Estimated by a model fitted to DFT

β-YSF(101̄0) deposited on orthorhombic CsPbBr₃(010) was studied in ML-estimated r²SCAN+rVV10, where its interface separation energy equals 0.4 J/m2. orthorhombic PdSi(011) deposited on rhombohedral InF₃(011̄2) was studied in ML-estimated r²SCAN+rVV10 (remark: this method failed a lab check: work of separation), where its interface separation energy equals 0.9 J/m2. Within ML-estimated r²SCAN+rVV10, cubic GaN(100) deposited on cubic Cu₃VS₄(110) is found to have an interface separation energy of 1.4 J/m2. Within ML-estimated r²SCAN+rVV10, AlB2-type YSi₂(101̄1) deposited on trigonal Sb₂Te(0001) is found to have an interface separation energy of 0.7 J/m2. tetragonal CdZnTe₂(100) [zincblende (110)] deposited on rhombohedral BaTiO₃(112̄0) was studied in ML-estimated r²SCAN+rVV10, where its interface separation energy equals 0.6 J/m2. Within ML-estimated r²SCAN+rVV10, cubic AgBr(100) deposited on rhombohedral CuInO₂(112̄0) is found to have an interface separation energy of 0.8 J/m2. P4/mmm CoPt(001) on P63/mmc Zn(0001) was studied in ML-estimated r²SCAN+rVV10, where its interface separation energy equals 3.8 J/m2. Within ML-estimated r²SCAN+rVV10, Rh(111) on YVO4(100) (zircon structure) (remark: this method failed a lab check: a work of adhesion's change between two substrates) is found to have a work of interfacial separation per unit area of 1.1 J/m2. Within ML-estimated r²SCAN+rVV10, cubic ScPd₃(111) deposited on monoclinic TaTe₂(201̄) is found to have an interface separation energy of 1.5 J/m2. OsO₂(101) with a Nb(110) overlayer was studied in ML-estimated r²SCAN+rVV10 (remark: this method has passed no lab check, and failed one on pairs that react), where its work of interfacial separation per unit area equals 4.6 J/m2. Within ML-estimated r²SCAN+rVV10, AlF₃(011̄2) with a Ru(0001) overlayer (remark: this method failed a lab check: a work of adhesion's change between two substrates) is found to have a work of interfacial separation per unit area of 0.4 J/m2. Within ML-estimated r²SCAN+rVV10, hexagonal Cd(0001) deposited on γ′-Cu₃Al(100) is found to have an interface separation energy of 1.7 J/m2. Within ML-estimated r²SCAN+rVV10, WO₃(010) with an Al(111) overlayer (remark: this method failed a lab check: a work of adhesion's change between two substrates) is found to have a work of interfacial separation per unit area of 1.6 J/m2. Within ML-estimated r²SCAN+rVV10, Ir(001) on NbB(111) (CrB structure) (remark: this method has passed no lab check, and failed one on pairs that react) is found to have a work of interfacial separation per unit area of 6.1 J/m2. Within ML-estimated r²SCAN+rVV10, P63/mmc AuSn(10-10) on Pnma Sr2Sn(001) (remark: this method failed a lab check: work of separation) is found to have an interface separation energy of 1.5 J/m2. Within ML-estimated r²SCAN+rVV10, rock-salt HoS(100) deposited on rhombohedral MgB₉N(0001) (remark: this method failed a lab check: work of separation) is found to have an interface separation energy of 1.5 J/m2.